Rough figures, taken from calculations and perturbed at random

With approximate HSE06, we obtain for arsenic at a nitrogen site paired with interstitial fluorine in wurtzite GaN (P63mc) (remark: the host may rearrange around As_N–F_i(+1); As_N–F_i can rearrange into a lower defect; the host may rearrange around As_N–F_i(+3)) a CBM-referenced depth of ε(+3/+1) of 2.33 eV.
With approximate HSE06, we obtain for the nearest-neighbour pair of Zn at a site normally held by Ga and the Ga monovacancy in monoclinic Ga2O3 (remark: Zn_Ga–v_Ga(+1) can rearrange into a lower defect; the host may rearrange around Zn_Ga–v_Ga(+1); Zn_Ga–v_Ga can rearrange into a lower defect) a +1/0 transition level relative to the CBM (downward) of 2.8 eV.
Calculations on the nearest-neighbour pair of the Ge-on-C substitution and the Ge_C substitutional defect in diamond with approximate HSE06 yield a ε(+1/0) measured down from the conduction band edge of 4.73 eV.
Calculations on Ge substituting for Si next to a V_Si vacancy in silicon with approximate HSE06 yield an energy of the +1/0 transition below the conduction band bottom of 1.08 eV.
With approximate HSE06, we obtain for a nearest-neighbor pair of Zr in place of one Al atom and Ge replacing an Al atom in α-Al2O3 a distance of the +2/0 level below the conduction band of 3.14 eV.
With approximate HSE06, we obtain for F occupying one O site in the first coordination shell of the La monovacancy in A-type La2O3 (remark: the host may rearrange around F_O–v_La(+1); the host may rearrange around F_O–v_La(0); F_O–v_La can rearrange into a lower defect) an energy of the +1/0 transition below the conduction band bottom of 3.89 eV.